A fitted model's guesses for known or invented materials (not calculations)

Crystal	Symmetry	Method	Result
NiMn2GeO6	P1	ML-r2SCAN+U and HSE06	electronic dielectric constant 5.5
Mg7Ti8SnO24	I-4m2	ML-DFT (r2SCAN)	r2SCAN electronic dielectric constant 4.9
Sr2CaWO6	P21/c	ML-DFT (r2SCAN)	electronic dielectric constant 4.0
Ba3Fe2O5	Immm	ML-HSE06, on the structure from r2SCAN+U	electronic dielectric constant 4.6
Sr2BN2H	Pnma	ML-hybrid DFT (HSE06)	electronic dielectric constant 3.7
MgHCl3	Pnma	ML-hybrid DFT (HSE06)	electronic dielectric constant 2.7
CsK2VTe4	P1	ML-DFT (r2SCAN)	r2SCAN electronic dielectric constant 5.6
LaTi2AlNi3Bi2	P21	ML-DFT (r2SCAN)	r2SCAN electronic dielectric constant 24
FrCo(SO4)2	Pm	ML-r2SCAN+U and HSE06	electronic dielectric constant 3.0
Y2V2O7	P-1	ML-r2SCANh	electronic dielectric constant 4.4
AgCu2NbSe2S2	P2	ML-DFT (r2SCAN)	r2SCAN electronic dielectric constant 6.2
Ba6CaNi2W3O18	P-3m1	ML-hybrid DFT (HSE06)	electronic dielectric constant 4.2
BaLa3As3S	Imm2	ML-DFT (r2SCAN)	r2SCAN electronic dielectric constant 11
BeSnSiO5	P21/m	ML-r2SCAN and HSE06	electronic dielectric constant 3.0
CsRbScF5	Pnma	ML-hybrid DFT (HSE06)	electronic dielectric constant 2.1
Y2O2S	Pnnm	ML-hybrid DFT (HSE06)	electronic dielectric constant 4.6